Machine-learning estimates, not calculations

[surrogate r²SCAN] rock salt ZrN, Zr-vacancy-assisted migration of Zr-site vanadium: migration barrier = 3.85 eV
[estimated r²SCAN] ordered zinc blende InGaAs2, interstitial W (W_i) diffusion, charge state +1: migration barrier = 0.73 eV
[ML-r²SCAN] Y3Al5O12 (Ia-3d), Ta migration by the interstitial mechanism, garnet, charge +5: migration barrier = 1.81 eV
[surrogate r²SCAN] ZnSe, Zn-vacancy-assisted migration of Zn-site In, charge state -1: migration barrier = 1.49 eV
[ML-r²SCAN] GaP (F-43m), Zr migration by the interstitial mechanism, zinc-blende, charge 0: migration barrier = 1.53 eV
[estimated HSE] InP, interstitial C (C_i) diffusion, charge state -2: migration barrier = 1.3 eV
[ML-predicted r²SCAN] SiC (F-43m), Ru migration by the interstitial mechanism, 3C, charge 0: migration barrier = 2.15 eV
[ML-predicted r²SCAN] corundum Al2O3, O-vacancy-assisted migration of O-site P, charge state 0: migration barrier = 3.68 eV